Estimates, from a fitted model

For each compound: ML-estimated dielectric constant ε_∞; ML-estimated bulk modulus K [GPa]; ML-estimated thermal conductivity κ [W/(cm K)]; ML-estimated volume per atom [Å³/atom]; ML-estimated Debye temperature θ_D [K]
LuHf2AgSe6 9 58 0.0091 24.5 191
Al3CrS2F11 2.2 56 0.0274 13.35 461
DyInO3 3.8 165 0.091 13.99 406
Li2Gd2TeRuO9 4.4 128 0.0174 11.62 440
K4MgF6 1.9 37.6 0.0225 16.39 364
Tl4Si4N3Cl11 3.3 16.8 0.0062 26.2 165
TiBiO3 7.0 124 0.0178 12.52 363
Ca7SbS12 5.0 47.9 0.0150 23.3 317
Al0.67Ga0.33N 4.4 204 0.305 10.77 800
CdSnN2 6.9 125 0.294 15.05 363
Ba2Mg(FO)2 3.0 75 0.0182 16.52 341
Cs4Ge3Se14 5.0 12.8 0.0070 33.6 135
CeGaO3 4.3 175 0.0444 11.80 484
CuBSe2 7.7 99 0.057 16.96 339
Sr4Cu2O7 6.1 114 0.0273 13.98 427
Eu2SnO4 4.6 119 0.0302 14.97 368
Cu4YB3O10 3.6 104 0.0323 10.64 490
Nd2MnNb4CoO16 5.3 148 0.0149 12.25 437
Rb2Ta2P2O11 3.1 74 0.0207 15.18 386
Al2La2O7Sr 4.0 160 0.0387 12.10 552
Ag3Cs0.95K0.05Tb2Te5 8 33.4 0.00498 31.2 161
MgSiAg2Se3S 5.7 52 0.00352 23.6 207